Neural-network predictions for possibly hypothetical materials (not simulated directly):

| Compound | Symmetry | Method | Result |
|---|---|---|---|
| orthorhombic SrLa4Al9V2Fe2 | Cmcm | ML-DFT (r2SCAN) | reflectance (633 nm) 54.6 % |
| orthorhombic Sc6IrPt5 | Cmmm | ML-DFT (r2SCAN) | lowest plasma frequency 6.03 eV |
| Ru5RhPt2 | P-4m2 | ML-DFT (r2SCAN) | highest plasma frequency 7.06 eV |
| NiTi2V2N3 | P3 | ML-DFT (r2SCAN) | permittivity at 633 nm (ε2) 22.5 |